Estimated by a model fitted to DFT

| formula | theory | remark | work of separation [J/m²] |
|---|---|---|---|
| Rh2P(100)/RbGeI3(100) interface | ML-predicted r2SCAN+rVV10 | this method failed a lab check: work of separation | 1.94 |
| InP(100)/Cu2ZnGeS4(001) interface | ML-predicted r2SCAN+rVV10 | - | 0.93 |
| NbSi2(10-10)/RbBr(100) interface | ML-predicted r2SCAN+rVV10 | this method failed a lab check: work of separation | 0.71 |
| TaB(001)/Zr2Si(101) interface | ML-predicted r2SCAN+rVV10 | - | 4.5 |